* Ca₆Sb₂Se₃ (C2/m): ML-r²SCAN estimated direct gap E_g^dir 1.1 eV
* Sc₅AlW₃N₉O₃ (P3): ML-r²SCAN estimated direct gap E_g^dir 0.6 eV
* Cs₂MnO₃ (P6mm): ML-r²SCAN estimated direct gap E_g^dir 1.7 eV
* KSn2(VO4)3 (R-3c): ML-HSE06 estimated direct gap E_g^dir 4.6 eV